Estimates, from a fitted model

Columns: ML-estimated compression modulus [gigapascals]; ML-estimated volume per atom [Å³]; ML-estimated temperature of fusion [K]; ML-estimated polycrystalline shear modulus [gigapascals]
MoEuO4 is 89 13.87 1700 41.4
RhCoCr is 207 12.39 1600 110
KCrO6Si2 is 105 11.90 1800 62
Tm0.864Sm0.096Te is 59 28.7 2000 26.2
TiNdSi is 74 21.5 1900 44.6
MoNbCo is 244 14.63 1800 87
Ru2Sr is 121 19.21 1500 34.9
HfSbPt (P4/nmm) is 149 19.56 1900 49.3